Estimates from a network trained on simulations

Calculations on the (110) surface of La2Ge3Si (space group Imm2) with an ML model of the study of adsorption in HSE06+D4 (starting from r2SCAN's structures) yield an adsorption energy ΔE_O calculated with HSE06+D4 of -1.2 eV. Calculations on a (110)-oriented surface of CdS (cadmium sulfide) (space group Fm-3m) with ML-RPBE yield an adsorption energy of atomic oxygen at the GGA-RPBE level of 2.0 eV. With an ML model of the study of adsorption in HSE06 (starting from r2SCAN's structures), we obtain for the (111) surface of YRe6N8 (space group Fm-3m) a H adsorption energy (HSE06) of -1.2 eV. With an ML model of the study of adsorption in HSE06+D4 (starting from r2SCAN's structures), we obtain for the (10-1) surface of Ca3ZnSi2 (space group P21/c) an energy of adsorption of CO from the D4-corrected HSE06 hybrid functional of -1.2 eV. With ML-BEEF-vdW, on RPBE's structures, we obtain for a (0001)-oriented surface of C2Mg3Ga (space group P63/mmc) a ΔE_ads of H* (DFT, BEEF-vdW) of -0.5 eV. With ML-r²SCAN, we obtain for a (001)-oriented surface of PtGa2 (space group P4/n) a H adsorption energy (r2SCAN) of -0.1 eV. With an ML model of the study of adsorption in HSE06 (starting from r2SCAN's structures), we obtain for the (11-23) surface of LiTh2Cu9Ni3 (space group R3m) an E_ads of CH3 (HSE06) of 0.3 eV. With an ML model of the study of adsorption in HSE06+D4 (starting from r2SCAN+rVV10's structures), we obtain for the (11-21) surface of LaInAg (space group P-62m) an energy of adsorption of CO from the D4-corrected HSE06 hybrid functional of -1.5 eV. With ML-RPBE, we obtain for a (102)-oriented surface of ZnIn2SnP4 (space group I-42m) an adsorption energy of atomic nitrogen at the GGA-RPBE level of 1.0 eV. With ML-RPBE, we obtain for the (001) surface of TiIr2Nb2Ni14Te (space group I4mm) an adsorption energy of atomic sulfur at the GGA-RPBE level of -0.1 eV. Calculations on the (110) surface of RhTiAu (space group I4mm) with ML-RPBE yield an adsorption energy of atomic hydrogen at the GGA-RPBE level of -0.3 eV. With ML-RPBE, we obtain for the (11-22) surface of Rh6ZnP4 (space group P-6m2) an adsorption energy of atomic hydrogen at the GGA-RPBE level of -0.4 eV.